Rough figures, taken from calculations and perturbed at random.

For calcium-vacancy-assisted migration of calcium-site indium in fluorite-type calcium fluoride (No. 225, charge state -1), the top of the highest hop in which the guest moves at the approximate DFT-HSE06 level of theory is 2.69 eV.
The value we adopt for the approximate DFT-r2SCAN lowest energy found relative to the nearest pair (charge +3, 3.61 Å apart) of Nb on Sn's site next to a vacancy of O in rutile SnO2 (P42/mnm) is 0.0 eV.
The table lists the approximate DFT-r2SCAN migration barrier (within the (0 0 1) plane) for P_{i} diffusion in 4H-silicon carbide (No. 186, charge state +3) as about 1.58 eV.
Using approximate DFT-HSE06, we find that the migration barrier (along [0 1 0]) for C_{i} diffusion in β-gallium oxide (No. 12, charge state 0) is 1.69 eV.
For N migration by the vacancy mechanism in Ga2O3 (C2/m, β-phase, on O's site, paired with a vacancy of O, charge -1), the upper bound on the migration barrier (within the (0 0 1) plane) expected from approximate DFT-r2SCAN is 4.24 eV.
As for the Si_{Sc} defect in cubic scandium oxide, the metastable transition level below conduction band (0/-1) with approximate DFT-HSE06 comes out at about 1.2 eV.
Density functional theory with approximate DFT-HSE06 puts the binding energy (positive if they attract) (Fermi level at the conduction band's bottom) for the N_{O}-In_{Hf} complex in monoclinic hafnium oxide at -0.25 eV.
The predicted transition level below conduction band (+4/+2) for S on N's site next to interstitial N in wurtzite GaN (P63mc) (remark: S_N–N_i(+4) has rearranged away from the named sites; S_N–N_i(+4) may not be converged; the host may rearrange around S_N–N_i(+2)), using approximate DFT-HSE06, is 2.7 eV.
Our approximate DFT-r2SCAN estimate of the upper bound on the migration barrier (in all three dimensions) for Pd migration by the interstitial mechanism in ZrO2 (P21/c, monoclinic, charge 0) is about 2.55 eV.
At the approximate DFT-HSE06 level, the segregation energy (from the interior of In0.5Ga0.5As) for Se replacing As or P at the interface of In0.5Ga0.5As grown on InP(001) (1.43×10¹⁴ cm⁻²) is about 0.00 eV.
The approximate DFT-r2SCAN prediction for the unrelaxed work of separation of Ca3Zn on amorphous HfSiO4 (remark: a learned potential made the glass) is about 2.6 J/m².
Note that the approximate r2SCAN+rVV10 work of separation for LaGa2(10-11) deposited on SrS2(112) (remark: this method failed a lab check: work of separation) is 1.58 J/m².
Next is Mn on Ga's site next to a vacancy of N in wurtzite GaN (P63mc), where approximate DFT-HSE06 puts the binding energy (positive if they attract) (Mn_Ga(+2) + v_N(+1) → Mn_Ga–v_N(+3)) at -0.02 eV.
Entry for the Nb_{Hf}-C_{O} complex in monoclinic hafnium oxide (No. 14): approximate DFT-HSE06 metastable transition level below conduction band (0/-1) = about 3.0 eV.
Modelling W migration by the vacancy mechanism in TiN (Fm-3m, rock-salt, on Ti's site, paired with a vacancy of Ti) with approximate DFT-r2SCAN, one finds that the top of the highest hop in which the guest moves is about 4.45 eV.
The binding energy (positive if they attract) (Fermi level at the valence band's top) for the O_{N}-Al_{Si} complex in β-silicon nitride (No. 176), according to approximate DFT-HSE06, is about 0.92 eV.
If approximate DFT-r2SCAN is used for Na as an interstitial at the interface of Ge on Si(111) (1.95×10¹⁴ per cm²), the resulting segregation energy (from the interior of Si) is -0.21 eV.
